Surrogate-model predictions

hexagonal BaAg5(10-10) grown on orthorhombic Nb3B4(001) by ML-r²SCAN+rVV10 → separation work 2.66 J/m²
orthorhombic TaB(001) grown on orthorhombic Y3Ge4(001) by ML-r²SCAN+rVV10 → separation work 2.77 J/m²
cubic SrHg(100) grown on orthorhombic MgB4(101) by ML-r²SCAN+rVV10 (remark: this method failed a lab check: work of separation) → separation work 1.89 J/m²
P63/mmc Os(0001) on I4/mcm Fe2B(101) by ML-r²SCAN+rVV10 → separation work 4.81 J/m²
tetragonal MoO2(001) grown on trigonal MgBe2N2(0001) by ML-r²SCAN+rVV10 (remark: this method failed a lab check: work of separation) → separation work 1.52 J/m²
Pnma HfSi(210) on R-3m Bi(01-12) by ML-r²SCAN+rVV10 → separation work 1.27 J/m²
Zr(0001) on TaSi2(11−21) (C40 structure) by ML-r²SCAN+rVV10 (remark: this method has passed no lab check, and failed one on pairs that react) → ideal work of separation (W_sep) 4.11 J/m²
rhombohedral CaSnO3(01-12) grown on cubic SnF3(111) by ML-r²SCAN+rVV10 → separation work 1.16 J/m²
hexagonal CdSe(0001)A grown on cubic PbS(111) by ML-r²SCAN+rVV10 → separation work 0.48 J/m²
P2/c MgWO4(010) on P41212 TeO2(101) by ML-r²SCAN+rVV10 → separation work 0.6 J/m²
Pnma Nb2C(201) on C2/m NbSb2(10-1) by ML-r²SCAN+rVV10 → separation work 2.31 J/m²
hexagonal YCo5(0001) grown on trigonal Li2CeP2(0001) by ML-r²SCAN+rVV10 (remark: this method failed a lab check: work of separation) → separation work 2.17 J/m²
monoclinic Ta2Te3(20-1) grown on tetragonal CuAlTe2(110) by ML-r²SCAN+rVV10 (remark: this method failed a lab check: work of separation) → separation work 0.2 J/m²
I4/mmm Pr2O2Te(101) on P63mc PbI2(0001) [4H polytype] by ML-r²SCAN+rVV10 → separation work 0.24 J/m²
orthorhombic HfTe5(010) grown on monoclinic PrNbO4(22-1) by ML-r²SCAN+rVV10 (remark: this method failed a lab check: work of separation) → separation work 0.37 J/m²
SiO2(100) (I-42d) grown on rhombohedral KBiS2(10-14) by ML-r²SCAN+rVV10 → separation work 1.06 J/m²
trigonal Ti2O(01-11) grown on cubic ZnSe(100) by ML-r²SCAN+rVV10 (remark: this method failed a lab check: work of separation) → separation work 1.67 J/m²
orthorhombic BaMgF4(010) grown on cubic InP(110) by ML-r²SCAN+rVV10 → separation work 0.68 J/m²
R-3m RbHoSe2(0001) on Fm-3m KI(100) by ML-r²SCAN+rVV10 → separation work 0.21 J/m²
hexagonal PdTe(0001) grown on tetragonal CuBSe2(110) by ML-r²SCAN+rVV10 (remark: this method failed a lab check: work of separation) → separation work 0.93 J/m²
I-42d MgGeP2(110) on I-42d MgSiAs2(110) by ML-r²SCAN+rVV10 → separation work 1.7 J/m²
cubic ErSb(100) grown on tetragonal BaTiO3(110) by ML-r²SCAN+rVV10 (remark: this method failed a lab check: work of separation) → separation work 1.07 J/m²
cubic LuMg(100) grown on tetragonal TaO2(110) by ML-r²SCAN+rVV10 → separation work 2.93 J/m²
cubic Ta(110) grown on cubic Si(111) by ML-r²SCAN+rVV10 (remark: this method failed a lab check: work of separation) → separation work 3.96 J/m²